Surrogate-model predictions

the NiSb₂ (010) (Pnnm)/NaCl (100) (Fm-3m) interface was studied in ML-predicted r2SCAN+rVV10 (remark: this method failed a lab check: work of separation), where its work of separation equals 0.21 J/m². the Sr₃GeO (100) (Pnma)/Sr₂Nb₂O₇ (010) (Cmc2₁) interface was studied in ML-predicted r2SCAN+rVV10, where its work of separation equals 1.14 J/m². Within ML-predicted r2SCAN+rVV10, Pmmn Cu3Sn(100) on I-4 InPS4(100) (remark: this method failed a lab check: work of separation) is found to have a work of separation of 0.73 J/m². Pm-3m TbZn(111) on P63/mmc WSe2(0001) was studied in ML-predicted r2SCAN+rVV10 (remark: this method failed a lab check: work of separation), where its work of separation equals 1.4 J/m². P4/mmm CuAu(101) on Pm-3m ThRh3(100) was studied in ML-predicted r2SCAN+rVV10, where its work of separation equals 3.33 J/m². Within ML-predicted r2SCAN+rVV10, P-3m1 Ho2O2Se(0001) on Fm-3m CdF2(111) is found to have a work of separation of 1.6 J/m². the InSe (0001) (R3m)/BAs (110) (F-43m) interface was studied in ML-predicted r2SCAN+rVV10, where its work of separation equals 0.27 J/m². Within ML-predicted r2SCAN+rVV10, the TaN (11-20) (P-6m2)/Nb₅N₆ (0001) (P6₃/mcm) interface is found to have a work of separation of 2.63 J/m². Within ML-predicted r2SCAN+rVV10, F-43m CdS(111)A on R-3m Ba2NF(01-12) is found to have a work of separation of 1.23 J/m². Pm-3m ScPt(111) on Pm-3m ThRh3(100) was studied in ML-predicted r2SCAN+rVV10, where its work of separation equals 4.2 J/m². Within ML-predicted r2SCAN+rVV10, P63/mmc Ta3AlC2(0001) on Pm-3n Nb3Sn(110) is found to have a work of separation of 4.66 J/m². Within ML-predicted r2SCAN+rVV10, the MnPt (001) (P4/mmm)/La (100) (Fm-3m) interface is found to have a work of separation of 3.14 J/m².